Predictions of a model fitted to DFT (not first-principles results):

Compound; Space group; Method; Result
Li2Ac2SO3; P21; ML-r2SCAN meta-GGA; high-frequency dielectric constant 4.30
BaNdCdPSe2; Cmcm; ML-r2SCAN meta-GGA; high-frequency dielectric constant ε∞ (r2SCAN) 7.25
Gd3O4; Cmcm; ML-HSE06 hybrid DFT; high-frequency dielectric constant 5.54
ZrAl6Ge4WS13; P1; ML-r2SCAN meta-GGA; high-frequency dielectric constant 7.73
Ca2MnS3; Pnma; ML-r2SCAN meta-GGA; high-frequency dielectric constant 5.25
Nd3CoGaS7; P63; ML-HSEsol; high-frequency dielectric constant 6.41
Ba4PtS3; Pm-3m; ML-HSE06 hybrid DFT; high-frequency dielectric constant 5.40
SrLa4Y6S16; P-1; ML-r2SCAN meta-GGA; high-frequency dielectric constant ε∞ (r2SCAN) 5.80
C16H10O2S; P-1; ML-r2SCAN meta-GGA; high-frequency dielectric constant ε∞ (r2SCAN) 3.40
KNaTiO3; C2/c; ML-r2SCAN meta-GGA; high-frequency dielectric constant 3.14
Li2UPuF8; I-4; ML-r2SCAN+U and HSE06; high-frequency dielectric constant 2.60
Li2ZnBe3B2O8; P-4; ML-r2SCAN meta-GGA; high-frequency dielectric constant 3.01